At the ML-r2SCAN+rVV10 level, ZrTiBeGeSb3 (P4/mbm) (remark: without LO-TO splitting) shows a highest optical phonon frequency at Γ of 429 cm^-1.
According to ML-r2SCAN meta-GGA, Hf2N2S (P63/mmc, No. 194) (remark: without LO-TO splitting) has a highest optical phonon frequency at Γ of 662 cm^-1.
According to ML-r2SCAN+rVV10, Sb2PC2N (P-3m1, No. 164) (remark: without LO-TO splitting) has a highest optical phonon frequency at Γ of 1890 cm^-1.
At the ML-r2SCAN meta-GGA level, InPdZrLi (F-43m, No. 216) (remark: without LO-TO splitting) shows a highest optical phonon frequency at Γ of 338 cm^-1.
According to ML-r2SCANh, Be6Si3Sn3Sb4As8 (P1) (remark: without LO-TO splitting) has a highest optical phonon frequency at Γ of 560 cm^-1.
At the ML-r2SCAN+U level, CoSrF5 (Pbca, No. 61) (remark: without LO-TO splitting) shows a highest optical phonon frequency at Γ of 602 cm^-1.
According to ML-r2SCAN meta-GGA, RuBi27La2O46 (Cm, No. 8) (remark: without LO-TO splitting) has a highest optical phonon frequency at Γ of 671 cm^-1.
At the ML-r2SCAN+rVV10 level, MoSbO5 (P1, No. 1) (remark: without LO-TO splitting) shows a highest optical phonon frequency at Γ of 909 cm^-1.